Estimated by a model fitted to DFT

compound & method & remark & work of separation [J/m²] \\
\hline
YH₂(110) [Fm3̄m] deposited on BaCO₃(101) [Pnma] & ML-estimated r2SCAN+rVV10 & this method failed a lab check: work of separation & 0.98 \\
Ni₂Ge(101) [Pnma] deposited on PtIn₂(111) [Fm3̄m] & ML-estimated r2SCAN+rVV10 & - & 2.04 \\
Pnma ZrGe(001) on Im-3m V(110) & ML-estimated r2SCAN+rVV10 & - & 3.53 \\
PbBr₂(100) [Pnma] deposited on LaP(100) [Fm3̄m] & ML-estimated r2SCAN+rVV10 & - & 0.8 \\
TiN(001) on a TiAl-ended Ti₃AlN(001) (antiperovskite type) substrate & ML-estimated r2SCAN+rVV10 & this method has passed no lab check, and failed one on pairs that react & 2.12 \\
MnAl(001) [P4/mmm] deposited on Y₃GaO₆(110) [Cmc2₁] & ML-estimated r2SCAN+rVV10 & this method failed a lab check: work of separation & 1.31 \\
MoC(101̄0) [P6̄m2] deposited on Nb₃Pt(110) [Pm3̄n] & ML-estimated r2SCAN+rVV10 & - & 5.57 \\
TiN(001) on an Y₂Si₂O₇(110) (thortveitite type) substrate & ML-estimated r2SCAN+rVV10 & this method failed a lab check: a work of adhesion's change between two substrates & 0.95 \\
Ni(001) on a WC-ended W₂C(110) (ζ-Fe2N type) substrate & ML-estimated r2SCAN+rVV10 & this method has passed no lab check, and failed one on pairs that react & 4.37 \\
In(001) [I4/mmm] deposited on RbSmO₂(101̄4) [R3̄m] & ML-estimated r2SCAN+rVV10 & this method failed a lab check: work of separation & 0.57 \\
CuPd(110) on a KTaO₃(110) (cubic perovskite type) substrate & ML-estimated r2SCAN+rVV10 & this method failed a lab check: a work of adhesion's change between two substrates & 0.9 \\
Tb(101̄1) [P6₃/mmc] deposited on Mo(110) [Im3̄m] & ML-estimated r2SCAN+rVV10 & - & 3.27 \\
Mo₂N(001) [I4₁/amd] deposited on Zr₃AlN(001) [Cmcm] & ML-estimated r2SCAN+rVV10 & - & 3.45 \\
PrMg₂(111) [Fd3̄m] deposited on VRh₃(111) [Pm3̄m] & ML-estimated r2SCAN+rVV10 & - & 3.28 \\
CoB(001) [Pnma] deposited on C(0001) [P6₃/mmc] & ML-estimated r2SCAN+rVV10 & - & 0.45 \\
P63/mmc C(0001) on Pnma SrCaGe(001) & ML-estimated r2SCAN+rVV10 & this method failed a lab check: work of separation & 0.56 \\